ordered Al0.8Ga1.2Si0.6Ge0.4S5 (space group Fddd) by ML-r2SCAN+rVV10 -> effective hole mass 2.57 m_0
RbSbBr4 (space group C2/c) by ML-r2SCAN+rVV10 -> effective hole mass 2.85 m_0
Si14H12ClNO (space group P-1) by ML-r2SCAN+rVV10 -> effective hole mass 2.37 m_0
strontium magnesium tungstate (Sr2MgWO6) (space group C2/m) by ML-r²SCAN -> effective hole mass 2.22 m_0
LaY2Ag3F12 (space group P21/m) by ML-r²SCAN -> effective hole mass 15.3 m_0
potassium beryllium indium chloride (KBeInCl4) (space group P2_1/m) by ML-r2SCAN+rVV10 -> effective hole mass 1.45 m_0
BiBaO2Br (space group P6_3cm) by ML-r²SCAN -> effective hole mass 3.9 m_0
K4Rb2Pu3Fe3O18 (space group Fm-3m) by ML-r2SCAN+U -> effective hole mass 2.50 m_0